Learned estimates of DFT results for possibly hypothetical materials (not simulated directly).

1. Cd3Se2S in Cc: ML-r²SCAN (remark: without LO-TO splitting) highest Γ-point phonon frequency 270 cm^-1